Surrogate-model predictions for real and hypothetical materials (not first-principles results).

Pd₂Co₂ZrEu₂BaO₁₁ (P-6m2, no. 187); ML-r2SCAN+U (remark: probably metallic, and in good metals electrons carry most of the heat); minimum lattice thermal conductivity κ_min 1.25 W/mK
ScMg3 (Fm-3m); ML-r2SCAN meta-GGA; imaginary part of the interband dielectric function at 1 eV 32.2
InBiHo (P-62m, no. 189); ML-r2SCAN meta-GGA; bandwidth of hyperbolic dispersion 0.000 eV
GaF₂ (P2₁/c, no. 14); ML-r2SCAN+U; compressional wave velocity 4.17 km/s
Al₂Y₆CN (Fm-3m, no. 225); ML-r2SCAN meta-GGA; daylight transmittance of a 10 nm film 21.7 %
a-B₂O₃-Y₂O₃-K₂O-Al₂O₃ (35 mol% Y₂O₃, 25 mol% K₂O and 3 mol% Al₂O₃, balance B₂O₃); ML-r2SCAN+rVV10 (remark: a learned potential made the glass); average cation CN 5.27
Ba2Ni(BO3)2 (P21/c); ML-r2SCAN meta-GGA; shear sound velocity 2.55 km/s
CrCuF₆ (R-3, no. 148); ML-r2SCAN+U; predicted band gap volume deformation potential -0.27 eV
Mg3GaP3 (C2/m); ML-r2SCAN meta-GGA; elastic modulus 72 GPa
C₈H₁₆MgF₆N₄O₄Cr (P2/c, no. 13); ML-r2SCAN+rVV10; electron DOS effective mass 17.3 m_0
Rh (001)/OsB₂ (210) interface; ML-r2SCAN+rVV10 (remark: this method failed a lab check); contact angle 64 deg
TiC (100) [Fm-3m] deposited on C (0001) [P6₃/mmc]; ML-r2SCAN+rVV10; contact potential difference 0.26 eV